Surrogate-model predictions (not simulated directly).

When K4CsBr5 [I4/m] is calculated with ML-r2SCAN+rVV10, the effective hole mass along the crystallographic c axis is 2.83 m_0.
We ran ML-DFT-HSE06 on Sc7SiHg2As7Se18S14 [Cc, monoclinic] and found that its index of refraction is 2.62.